amorphous Si41Ba40B19 oxide by ML-r2SCAN+rVV10 (remark: a learned potential made the glass) → Young's modulus 47.5 GPa
a-HfSiTiO$_{x}$ (Hf:Si:Ti = 61:26:13) by ML-r2SCAN+rVV10 (remark: a learned potential made the glass) → Young's modulus 117 GPa
a-Hf$_{0.44}$In$_{0.36}$Ta$_{0.2}$O$_{x}$ by ML-r2SCAN+rVV10 (remark: a learned potential made the glass) → Young's modulus 122 GPa
amorphous Zr67Ni24Cu5W4 by ML-r2SCAN (remark: a learned potential made the glass; the modulus is about 15% above a fully relaxed glass's) → Young's modulus 73 GPa
a-Se$_{0.7}$Ga$_{0.23}$Ge$_{0.07}$ by ML-r2SCAN+rVV10 (remark: a learned potential made the glass) → Young's modulus 22.4 GPa
a-La$_{0.76}$Al$_{0.18}$Ti$_{0.06}$O$_{x}$ by ML-r2SCAN+rVV10 (remark: a learned potential made the glass) → Young's modulus 84 GPa
a-Te$_{0.69}$W$_{0.31}$ by ML-r2SCAN+rVV10 (remark: a learned potential made the glass) → Young's modulus 32.6 GPa
a-Hf$_{0.35}$Sr$_{0.31}$Zr$_{0.19}$Al$_{0.15}$O$_{x}$ by ML-r2SCAN+rVV10 (remark: a learned potential made the glass) → Young's modulus 100 GPa
amorphous hafnium zinc oxynitride (Hf$_{0.64}$Zn$_{0.36}$O$_{0.64}$N$_{0.666}$) by ML-r2SCAN+rVV10 (remark: a learned potential made the glass) → Young's modulus 140 GPa
amorphous C22B27N37Si14 at 2.329 g/cm³ by ML-r2SCAN+rVV10 (remark: a learned potential made the glass) → Young's modulus 189 GPa
amorphous Sn36In34Zn30 oxide by ML-r2SCAN+rVV10 (remark: a learned potential made the glass) → Young's modulus 112 GPa
a-Zr$_{0.48}$Si$_{0.38}$La$_{0.14}$O$_{x}$ by ML-r2SCAN+rVV10 (remark: a learned potential made the glass) → Young's modulus 97 GPa
a-Te$_{0.75}$In$_{0.25}$O$_{x}$ by ML-r2SCAN+rVV10 (remark: a learned potential made the glass) → Young's modulus 48.8 GPa
amorphous silicon boron zirconium calcium oxynitride (Si$_{0.51}$B$_{0.25}$Zr$_{0.17}$Ca$_{0.07}$O$_{0.847}$N$_{0.639}$) by ML-r2SCAN+rVV10 (remark: a learned potential made the glass) → Young's modulus 110 GPa
a-W$_{0.86}$Al$_{0.14}$O$_{x}$ by ML-r2SCAN+rVV10 (remark: a learned potential made the glass) → Young's modulus 38.6 GPa
a-Ge$_{0.44}$Sn$_{0.41}$In$_{0.15}$O$_{x}$ by ML-r2SCAN+rVV10 (remark: a learned potential made the glass) → Young's modulus 95 GPa